Estimates for ideal, clean interfaces

estimated r2SCAN+rVV10 predicts that Sb2Te3(0001) (R-3m)/Rb2TeCl6(100) (Fm-3m) has an interfacial work of separation of 0.15 J m-2. estimated r2SCAN+rVV10 gives Ni3N(0001) (P6322)/Ag(100) (Fm-3m) an interfacial work of separation of 2.95 J m-2. estimated r2SCAN+rVV10 gives Lu2WO6(001) (P2/c)/ZnTe(110) (F-43m) an interfacial work of separation of 0.64 J m-2. estimated r2SCAN+rVV10 predicts that CuAu3(100) (Pm-3m)/Y2C3(100) (I-43d) has an interfacial work of separation of 2.71 J m-2. estimated r2SCAN+rVV10 gives PtP2(110) (Pa-3)/CsPbCl3(110) (Pm-3m) an interfacial work of separation of 0.64 J m-2. estimated r2SCAN+rVV10 predicts that InGaAs2(100) (P-4m2) [zincblende (110)]/BaBiO3(10-1) (C2/m) has an interfacial work of separation of 1.66 J m-2. estimated r2SCAN+rVV10 gives TaN(100) (Fm-3m)/Cu2ZnSnSe4(001) (I-4) (remark: this method failed a lab check: work of separation) an interfacial work of separation of 1.72 J m-2. estimated r2SCAN+rVV10 predicts that LaCd(110) (Pm-3m)/Ag(111) (Fm-3m) has an interfacial work of separation of 1.96 J m-2. estimated r2SCAN+rVV10 gives La(0001) (P63/mmc)/YbPd(110) (Pm-3m) an interfacial work of separation of 1.99 J m-2. estimated r2SCAN+rVV10 gives R3m GeTe(11-20) on I-42d ZnGeP2(110) an interfacial work of separation of 0.7 J m-2. estimated r2SCAN+rVV10 gives P63/mmc MnAs(10-10) on I222 Ag2BaSnSe4(010) (remark: this method failed a lab check: work of separation) an interfacial work of separation of 0.75 J m-2. estimated r2SCAN+rVV10 gives LaGa2(0001) (P6/mmm)/InP(111)B (F-43m) (remark: this method failed a lab check: work of separation) an interfacial work of separation of 2.92 J m-2.